Estimated by a model fitted to DFT

TiGa3(001) on top of Mg(0001) / ML-estimated r²SCAN+rVV10 / work of separation per unit area: 2.07 J m⁻²
TiAl3(101) on top of Mg(0001) / ML-estimated r²SCAN+rVV10 / work of separation per unit area: 1.96 J m⁻²
Fm-3m Cu(111) on P4/nmm Bi2OS2(001) / ML-estimated r²SCAN+rVV10 (remark: this method failed a lab check: work of separation) / work of separation per unit area: 0.92 J m⁻²
CrB4(101) on top of AlGaAs2(001) [zincblende (100)] / ML-estimated r²SCAN+rVV10 (remark: this method failed a lab check: work of separation) / work of separation per unit area: 1.67 J m⁻²
Pnnm CuSe2(010) on R-3m CdCl2(0001) / ML-estimated r²SCAN+rVV10 (remark: this method failed a lab check: work of separation) / work of separation per unit area: 0.19 J m⁻²
Fm-3m Fe3Al(110) on Fm-3m RbF(100) / ML-estimated r²SCAN+rVV10 (remark: this method failed a lab check: work of separation) / work of separation per unit area: 0.53 J m⁻²
HfH2(101) on top of Ti2AlN(10-10) / ML-estimated r²SCAN+rVV10 / work of separation per unit area: 1.46 J m⁻²
Mo3Si(111) on top of Ca2GeO4(101) / ML-estimated r²SCAN+rVV10 (remark: this method failed a lab check: work of separation) / work of separation per unit area: 1.63 J m⁻²